# Approximate values from a learned model for known or invented materials

[ML-r2SCAN] KAcF4 [P4/nbm] (remark: without LO-TO splitting): ω_max(Γ) = 379 1/cm
[ML-r2SCAN] BaP2O6 [P-31m] (remark: without LO-TO splitting): ω_max(Γ) = 961 1/cm
[ML-r²SCANh] CaMg₂Ti₃FeO₁₀ [I-43d, no. 220] (remark: without LO-TO splitting): ω_max(Γ) = 799 1/cm
[ML-HSEsol] Na₆Mg₄Be₃Sn₃Te₁₂Se₄ [C2, no. 5] (remark: without LO-TO splitting): ω_max(Γ) = 472 1/cm
[ML-r²SCAN+rVV10] tribarium diantimonide [P-3m1, no. 164] (remark: without LO-TO splitting): ω_max(Γ) = 116 1/cm
[ML-r²SCAN+U] CuSb2Xe4F20 [I-4] (remark: without LO-TO splitting): ω_max(Γ) = 675 1/cm
[ML-r²SCAN+U] Ni₂Ge(BO₃)₂ [R-3, no. 148] (remark: without LO-TO splitting): ω_max(Γ) = 1252 1/cm
[ML-r²SCAN+rVV10] monosodium phosphoramidate [R-3, no. 148] (remark: without LO-TO splitting): ω_max(Γ) = 3392 1/cm
[ML-r2SCAN] Li₂AsIF₈ [P2₁2₁2₁, no. 19] (remark: without LO-TO splitting): ω_max(Γ) = 711 1/cm
[ML-r²SCAN+U] calcium magnesium manganese fluoride Ca₂MgMn₆F₃₀ [Cm, no. 8] (remark: without LO-TO splitting): ω_max(Γ) = 747 1/cm
[ML-r²SCAN+U] magnesium calcium oxide Mg₃Ca₂O₇ [Cmc2₁, no. 36] (remark: without LO-TO splitting): ω_max(Γ) = 863 1/cm
[ML-HSE06] calcium molybdenum selenide CaMoSe₄ [I4₁/a, no. 88] (remark: without LO-TO splitting): ω_max(Γ) = 342 1/cm
[ML-r2SCAN] TaFeAu [Pnma] (remark: without LO-TO splitting): ω_max(Γ) = 257 1/cm
[ML-r2SCAN] ordered Sr₄BeGe₀.₅Si₂.₅B₂O₁₄ [P2, no. 3] (remark: without LO-TO splitting): ω_max(Γ) = 1268 1/cm
[ML-r²SCAN+U] tantalum rhodium sulfide TaRh₂S₆ [Amm2, no. 38] (remark: without LO-TO splitting): ω_max(Γ) = 436 1/cm
[ML-r²SCAN+rVV10] Ta₂CdSF₁₈ [Pmn2₁, no. 31] (remark: without LO-TO splitting): ω_max(Γ) = 963 1/cm
[ML-r2SCAN] lithium aluminum silver selenide Li₃AlAg₂Se₄ [Cm, no. 8] (remark: without LO-TO splitting): ω_max(Γ) = 437 1/cm
[ML-HSEsol] In₂As₂S₆ [Cmc2₁, no. 36] (remark: without LO-TO splitting): ω_max(Γ) = 352 1/cm
[ML-r2SCAN] LaScSiP₂S₂ [R3, no. 146] (remark: without LO-TO splitting): ω_max(Γ) = 512 1/cm
[ML-r2SCAN] Cr2TaAs [R-3m] (remark: without LO-TO splitting): ω_max(Γ) = 300 1/cm
[ML-r2SCAN] LiZr3N4 [Pbam] (remark: without LO-TO splitting): ω_max(Γ) = 659 1/cm
[ML-r²SCAN+rVV10] lead titanium arsenide Pb₃Ti₂As₆ [Fddd, no. 70] (remark: without LO-TO splitting): ω_max(Γ) = 283 1/cm
[ML-r²SCAN+U] 6H hexagonal perovskite Ba₃Cr₂MoO₉ (remark: without LO-TO splitting): ω_max(Γ) = 791 1/cm
[ML-r2SCAN] ordered Ba₇.₅Ca₁.₅MgO₁₀ [C2, no. 5] (remark: without LO-TO splitting): ω_max(Γ) = 511 1/cm
[ML-r²SCAN+U] CuCdPt2O6 [Cmmm] (remark: without LO-TO splitting): ω_max(Γ) = 704 1/cm
[ML-r²SCAN+rVV10] Ag2Ga2Te3Se [C2] (remark: without LO-TO splitting): ω_max(Γ) = 230 1/cm
[ML-r²SCAN+rVV10] potassium lithium protactinium sulfide K₂LiPaS₄ [P2/m, no. 10] (remark: without LO-TO splitting): ω_max(Γ) = 353 1/cm
[ML-r2SCAN] indium bismuth oxide InBi₃O₆ [Cm, no. 8] (remark: without LO-TO splitting): ω_max(Γ) = 601 1/cm
[ML-r²SCAN+rVV10] zinc indium sulfide [I-42m, no. 121] (remark: without LO-TO splitting): ω_max(Γ) = 336 1/cm
[ML-r2SCAN] Gd3RhO7 [P-1] (remark: without LO-TO splitting): ω_max(Γ) = 698 1/cm
[ML-r²SCAN+rVV10] Sr₅Ge₂P₆ [Pbam, no. 55] (remark: without LO-TO splitting): ω_max(Γ) = 355 1/cm
[ML-r²SCAN+rVV10] calcium yttrium bismuth sulfide CaYBiS₄ [P2/m, no. 10] (remark: without LO-TO splitting): ω_max(Γ) = 301 1/cm